Q: What does ML-HSE give for lithium at the magnesium position in Mg3TeO6 (R-3) (remark: further charges may be stable)?
A: The transition level ε(0/−) measured from the VBM is 1.06 eV.

Q: What does ML-r²SCAN with HSE06 band edges give for ZrCr2 in contact with c-BN(110) (remark: this method failed a lab check)?
A: The n-type Schottky barrier is 3.05 eV.

Q: What does ML-r²SCAN give for the (112) surface of YTiAsO (P4/nmm)?
A: The electron work function is 3.35 eV.

Task: estimate the ML-r²SCAN result for MoO3 (P-1).
Answer: ion-clamped dielectric constant (r²SCAN) 5.25

Q: What does ML-r²SCAN+rVV10 give for Te21Hf12.3O66.7 glass (remark: a learned potential made the glass)?
A: The energy of formation ΔEf is -2.04 eV per atom.

Task: estimate the ML-r²SCAN with HSE06 band edges result for NbSn2 in contact with AlN(10-10) (remark: this method failed a lab check).
Answer: n-type Schottky barrier 2.39 eV

Task: estimate the ML-r²SCAN result for amorphous In38Al37Zn15Sn10 oxide (remark: a learned potential made the glass).
Answer: static dielectric constant ε0 12.7

Q: What does an ML model of a learned potential give for germanium-sulfur glass (54 at.% Ge and 46 at.% S)?
A: The mass density ρm is 3.68 g/cm^3.

Task: estimate the ML-r²SCAN result for the (112) surface plane of Sr3MoO6 (P21/c).
Answer: surface energy γ 0.90 J/m²

Task: estimate the ML-r²SCAN+rVV10 with HSE06 band edges result for Fm-3m PbS(110) on Pm-3m KZnF3(100), fit 2.
Answer: valence-band edge of PbS above that of KZnF3 3.35 eV

Task: estimate the ML-r²SCAN+rVV10 with HSE06 band edges result for Pnna SnWO4(010) on Pnma Mg2SiO4(100).
Answer: valence-band edge of SnWO4 above that of Mg2SiO4 1.83 eV

Q: What does ML-r²SCAN+rVV10 give for CdH2SI2 (Cmc21)?
A: The effective mass of electrons is 0.36 mₑ.